ordered MnBe₂Br₁.₅Cl₄.₅ [No. 14] by ML-r2SCAN+U+rVV10 => electron density of states mass 16.4 m_e
Cr₂FeAsO₆ [No. 1] by ML-r2SCAN+U => distance to the next conduction band of its spin 0.17 eV
Sc6Co3Ni3P4 [P-3m1] by ML-DFT-r2SCAN => mean interband ε2 from 800 to 2500 nm 32.8
magnesium lithium vanadium oxide (Mg₃₀LiVO₃₂) [No. 123] by ML-r2SCAN+U shifted to the HSE06 gap => efficiency of an ideal solar cell 0.5 μm thick by direct absorption 0.0 %